Estimates for ideal, clean interfaces

When orthorhombic NiSi(001) deposited on rhombohedral RbNdSe$_2$(10$\bar{1}$1) is calculated with ML-predicted r2SCAN+rVV10 (remark: this method failed a lab check: work of separation), the interface separation energy is 0.8 J m-2.
We ran ML-predicted r2SCAN+rVV10 on cubic VTc(111) deposited on cubic Si(110) (remark: this method failed a lab check: work of separation) and found that its interface separation energy is 4.7 J m-2.
We ran ML-predicted r2SCAN+rVV10 on Ca(111) on a NaCl(001) substrate (remark: this method failed a lab check: a work of adhesion's change between two substrates) and found that its work of interfacial separation per unit area is 0.2 J m-2.
When tetragonal TiSb$_2$(112) deposited on cubic YIr$_2$(111) is calculated with ML-predicted r2SCAN+rVV10, the interface separation energy is 3.3 J m-2.
When hexagonal WB$_2$(0001) deposited on orthorhombic Cu$_3$Al(100) is calculated with ML-predicted r2SCAN+rVV10, the interface separation energy is 4.3 J m-2.
When orthorhombic ZrGe$_2$(001) deposited on cubic AlP(110) is calculated with ML-predicted r2SCAN+rVV10 (remark: this method failed a lab check: work of separation), the interface separation energy is 1.1 J m-2.
When tetragonal Ni$_3$P(110) deposited on hexagonal MgB$_2$(10$\bar{1}$1) is calculated with ML-predicted r2SCAN+rVV10, the interface separation energy is 2.7 J m-2.
We ran ML-predicted r2SCAN+rVV10 on cubic PbSe(110) deposited on cubic FeSi(110) and found that its interface separation energy is 1.6 J m-2.
We ran ML-predicted r2SCAN+rVV10 on P63mc ZnO(0001)A on Fd-3m Ag2MoO4(111) and found that its interface separation energy is 1.2 J m-2.
We ran ML-predicted r2SCAN+rVV10 on cubic YH$_2$(111) deposited on monoclinic Cu$_2$GeS$_3$(010) (remark: this method failed a lab check: work of separation) and found that its interface separation energy is 1.7 J m-2.
We ran ML-predicted r2SCAN+rVV10 on cubic ZrMo$_2$(111) deposited on orthorhombic BaSiO$_3$(001) (remark: this method failed a lab check: work of separation) and found that its interface separation energy is 1.6 J m-2.
We ran ML-predicted r2SCAN+rVV10 on cubic Nb$_3$Pt(110) deposited on orthorhombic Nb$_3$B$_4$(101) and found that its interface separation energy is 5.4 J m-2.
When Pm-3m TmTl(110) on Pm-3m Ba3SnO(100) is calculated with ML-predicted r2SCAN+rVV10, the interface separation energy is 1.4 J m-2.
When cubic BaNbO$_3$(100) deposited on orthorhombic Ni$_3$B(001) is calculated with ML-predicted r2SCAN+rVV10, the interface separation energy is 2.6 J m-2.
We ran ML-predicted r2SCAN+rVV10 on TiSi$_2$(010) (Fddd) deposited on orthorhombic SiS$_2$(110) (remark: this method failed a lab check: work of separation) and found that its interface separation energy is 0.5 J m-2.
We ran ML-predicted r2SCAN+rVV10 on Ni(111) on NiGe(111) (MnP structure) (remark: this method has passed no lab check, and failed one on pairs that react) and found that its work of interfacial separation per unit area is 3.5 J m-2.